{"formula": "Ta0.64Si0.27La0.09O2.275 glass", "xc": "an ML model of a learned potential", "density (d) [g/cc]": 5.63}
{"formula": "CaAu2O4", "sg": "I41/a", "case": "C on O's site", "xc": "ML-hybrid DFT (HSE06)", "remark": "further charges may be stable", "(0/-1) level relative to the valence band maximum [eV]": 2.57}
{"formula": "Te0.73Al0.27O1.865 glass", "xc": "an ML model of a learned potential", "density (d) [g/cc]": 4.28}
{"formula": "(101) Au3 Be1 Si2 surface", "sg": "No. 74", "xc": "ML-DFT (r2SCAN)", "vacuum work function [eV]": 4.87}